Output of a DFT surrogate for real and hypothetical materials.

| compound | space group | system | theory | remark | result |
|---|---|---|---|---|---|
| glassy Hf0.35Sn0.3Ge0.18Mg0.17O1.83 | - | - | ML-r2SCAN+rVV10 | a learned potential made the glass | Young's modulus E 124 GPa |
| Gd2OTe2 | P21/c, monoclinic | - | ML-r2SCAN and HSE06 | - | static dielectric constant κ 18.7 |
| GaZn2O2P | Cmc21, orthorhombic | phosphorus antisite on the oxygen site | ML-r2SCAN with HSE06 band edges | further charges may be stable | acceptor ionization energy (−/0) 0.90 eV |
| (001) gallium orthovanadate surface | Cmcm, orthorhombic | from the bulk band edges | ML-r2SCAN+U | - | E_vac − E_VBM 7.50 eV |
| Cu3Ni2Ba | P6/mmm, hexagonal | - | ML-r2SCAN | - | rigidity modulus 38.4 GPa |
| SnSr2GeS4 | Cm, monoclinic | - | ML-r2SCAN | - | E_f -1.39 eV atom⁻¹ |
| CuPd(110)/LiF(001) interface | - | - | ML-r2SCAN+rVV10 with HSE06 band edges | - | φ_Bn 6.39 eV |
| Fm-3m Au(111) on top of Aem2 Bi2TeO5(100) | - | - | ML-r2SCAN+rVV10 | this method failed a lab check | ideal work of separation 0.57 J/m2 |